sodium barium yttrium bromide (NaBaYBr6) (space group P-31c, no. 163) | ML-r2SCAN+rVV10 (remark: without LO-TO splitting) | maximum zone-center phonon frequency (no LO-TO splitting) 208 cm^-1
MgMnAs4O12 (space group P21) | ML-r2SCAN+U (remark: without LO-TO splitting) | maximum zone-center phonon frequency (no LO-TO splitting) 975 cm^-1
ZnSN4O13 (space group P3) | ML-r2SCAN+U (remark: without LO-TO splitting) | maximum zone-center phonon frequency (no LO-TO splitting) 1646 cm^-1
Mg2TaN3 (space group Cmc21) | ML-r2SCAN (remark: without LO-TO splitting) | maximum zone-center phonon frequency (no LO-TO splitting) 848 cm^-1
calcium cadmium oxide (Ca2CdO3) (space group C2/m, no. 12) | ML-r2SCAN+U (remark: without LO-TO splitting) | maximum zone-center phonon frequency (no LO-TO splitting) 474 cm^-1
ZnInGaO4 (space group Cm) | ML-r2SCAN (remark: without LO-TO splitting) | maximum zone-center phonon frequency (no LO-TO splitting) 664 cm^-1
TbAl3(FeO3)4 (space group R32) | ML-r2SCAN (remark: without LO-TO splitting) | maximum zone-center phonon frequency (no LO-TO splitting) 752 cm^-1
FeVO4·H2O (space group P-1, no. 2) | ML-r2SCAN+U (remark: without LO-TO splitting) | maximum zone-center phonon frequency (no LO-TO splitting) 3621 cm^-1